ML-r2SCAN+rVV10 gives a-Zn0.65Si0.2Zr0.15O0.54N0.54 (remark: a learned potential made the glass) an E of 118 GPa.

ML-DD-r2SCANH gives NbSi4N7 (space group F-43m) an estimated band-gap energy of 3.0 eV.

ML-r2SCAN with HSE06 band edges gives Zr3Ga2 on AlN(000-1) (remark: this method failed a lab check) a barrier height Φ_Bn of 2.4 eV.

an ML model of the study of a defect (r2SCAN, against HSE06's band edges) predicts that Br at an interstitial site in rhombohedral S3SeZn4 (space group R3m, no. 160) (remark: further charges may be stable) has an E_form (mid-gap Fermi level, growth conditions favoring the defect) of 3.9 eV.